Values estimated by a neural network for materials that may not exist (not calculations)

At the ML-r2SCAN+rVV10 with HSE06 band edges level, monolayer SnO on CoSi2(111) (remark: this method failed a lab check) shows an n-SBH of 1.58 eV.
At the ML-r2SCAN+rVV10 with HSE06 band edges level, monolayer PtSe2 on Ti(10-11) (remark: this method failed a lab check) shows an n-SBH of 1.68 eV.
At the ML-r2SCAN+rVV10 with HSE06 band edges level, 1L-MoTe2/TaSe2 (remark: this method failed a lab check) shows an n-SBH of 1.37 eV.
At the ML-r2SCAN+rVV10 with HSE06 band edges level, 1L-MoSSe (Se side down)/TaN(110) (remark: this method failed a lab check) shows an n-SBH of 0.61 eV.
At the ML-r2SCAN+rVV10 with HSE06 band edges level, 1L-MoS2/PtTe2 (remark: this method failed a lab check) shows an n-SBH of 0.35 eV.
At the ML-r2SCAN+rVV10 with HSE06 band edges level, 1L-PtS2/Re(10-10) (remark: this method failed a lab check) shows an n-SBH of 1.82 eV.
At the ML-r2SCAN+rVV10 with HSE06 band edges level, 1L-arsenene/Ag(100) (remark: this method failed a lab check) shows an n-SBH of 0.55 eV.
According to ML-r2SCAN+rVV10 with HSE06 band edges, 1L-WSSe (Se side down)/Cu(110) (remark: this method failed a lab check) has an n-SBH of 0.76 eV.